Output of a DFT surrogate for possibly hypothetical materials:

[ML-r2SCAN+rVV10] a-Zr₀.₅₂La₀.₄Nb₀.₀₈Ox (remark: a learned potential made the glass): mass density ρ_m = 5.8 g/cm³
[ML-r2SCAN+rVV10] a-La–Y–In–Se (28 at.% La, 10 at.% Y, 6 at.% In and 56 at.% Se) (remark: a learned potential made the glass): mass density ρ_m = 5.7 g/cm³
[ML-r²SCAN] amorphous Co–Fe–B alloy (63 at.% Co, 15 at.% Fe and 22 at.% B) (remark: a learned potential made the glass): mass density ρ_m = 8.1 g/cm³
[ML-r2SCAN+rVV10] a-Li–Se–S (31 at.% Li, 37 at.% Se and 32 at.% S) (remark: a learned potential made the glass): mass density ρ_m = 3.5 g/cm³
[ML-r²SCAN] amorphous Fe–Ni–Zr–As alloy (45 at.% Fe, 29 at.% Ni, 10 at.% Zr and 16 at.% As) (remark: a learned potential made the glass): mass density ρ_m = 7.8 g/cm³
[ML-r2SCAN+rVV10] a-Si₀.₄₂Zr₀.₂₅La₀.₂₄Sc₀.₀₉Ox (remark: a learned potential made the glass): mass density ρ_m = 4.4 g/cm³
[ML-r2SCAN+rVV10] a-Si₀.₇Zn₀.₂₂Al₀.₀₈Ox (remark: a learned potential made the glass): mass density ρ_m = 2.7 g/cm³
[ML-r2SCAN+rVV10] amorphous Ge18Se75S7 (remark: a learned potential made the glass): mass density ρ_m = 4.0 g/cm³
[ML-r²SCAN] amorphous Fe–Nb–B alloy (78 at.% Fe, 6 at.% Nb and 16 at.% B) (remark: a learned potential made the glass): mass density ρ_m = 7.5 g/cm³
[ML-r2SCAN+rVV10] amorphous Sn51Zn22As19Al8 oxide (remark: a learned potential made the glass): mass density ρ_m = 5.8 g/cm³
[ML-r2SCAN+rVV10] amorphous Si88P9La3 oxide (remark: a learned potential made the glass): mass density ρ_m = 2.4 g/cm³
[ML-r2SCAN+rVV10] amorphous La–Si–Sb alloy (69 at.% La, 5 at.% Si and 26 at.% Sb) (remark: a learned potential made the glass): mass density ρ_m = 6.2 g/cm³
[ML-r2SCAN+rVV10] amorphous Ge40Te43Ga17 (remark: a learned potential made the glass): mass density ρ_m = 5.4 g/cm³
[ML-r2SCAN+rVV10] a-WAlOx (W:Al = 84:16) (remark: a learned potential made the glass): mass density ρ_m = 5.1 g/cm³
[ML-r2SCAN+rVV10] a-Pb₀.₇₂W₀.₂₈Ox (remark: a learned potential made the glass): mass density ρ_m = 7.8 g/cm³
[ML-r²SCAN] a-Fe–Ta–B (22 at.% Fe, 19 at.% Ta and 59 at.% B) (remark: a learned potential made the glass): mass density ρ_m = 9.5 g/cm³
[ML-r2SCAN+rVV10] a-In₀.₆₄Sn₀.₂₅Al₀.₁₁Ox (remark: a learned potential made the glass): mass density ρ_m = 6.5 g/cm³
[ML-r²SCAN] amorphous Fe–Co–Ti–P alloy (41 at.% Fe, 17 at.% Co, 13 at.% Ti and 29 at.% P) (remark: a learned potential made the glass): mass density ρ_m = 6.6 g/cm³
[ML-r2SCAN+rVV10] a-Sr₀.₄₅Nb₀.₄Mg₀.₁₂Al₀.₀₃Ox (remark: a learned potential made the glass): mass density ρ_m = 4.5 g/cm³
[ML-r2SCAN+rVV10] amorphous Ta46Bi33Zn14Al7 oxide (remark: a learned potential made the glass): mass density ρ_m = 7.8 g/cm³
[ML-r2SCAN+rVV10] a-BaSiOx (Ba:Si = 83:17) (remark: a learned potential made the glass): mass density ρ_m = 5.3 g/cm³
[ML-r²SCAN] amorphous Mg60Ge40 (remark: a learned potential made the glass): mass density ρ_m = 3.2 g/cm³
[ML-r2SCAN+rVV10] a-Si-B-Al-O-N (cation ratio Si:B:Al = 57:25:18, N/(N+O) = 0.19) (remark: a learned potential made the glass): mass density ρ_m = 2.4 g/cm³
[ML-r2SCAN+rVV10] amorphous Se15As14Te71 (remark: a learned potential made the glass): mass density ρ_m = 5.5 g/cm³
[ML-r2SCAN+rVV10] amorphous Ge40Mo35Si25 oxide (remark: a learned potential made the glass): mass density ρ_m = 3.7 g/cm³
[ML-r2SCAN+rVV10] a-Al₀.₅₃Ba₀.₄₇Ox (remark: a learned potential made the glass): mass density ρ_m = 4.4 g/cm³
[ML-r2SCAN+rVV10] a-As–Sb–Te–Se (47 at.% As, 6 at.% Sb, 34 at.% Te and 13 at.% Se) (remark: a learned potential made the glass): mass density ρ_m = 5.2 g/cm³
[ML-r²SCAN] amorphous Fe63B20Y10Hf7 (remark: a learned potential made the glass): mass density ρ_m = 7.5 g/cm³
[ML-r2SCAN+rVV10] a-Si₀.₅₉Mg₀.₂₃Y₀.₁₈Ox (remark: a learned potential made the glass): mass density ρ_m = 3.1 g/cm³
[ML-r2SCAN+rVV10] a-Zn₀.₇₅Sn₀.₂Al₀.₀₅Ox (remark: a learned potential made the glass): mass density ρ_m = 5.8 g/cm³
[ML-r2SCAN+rVV10] amorphous Ta72La25Al3 oxynitride with 27% N (remark: a learned potential made the glass): mass density ρ_m = 7.9 g/cm³
[ML-r2SCAN+rVV10] a-Si–Te–Se (13 at.% Si, 25 at.% Te and 62 at.% Se) (remark: a learned potential made the glass): mass density ρ_m = 4.3 g/cm³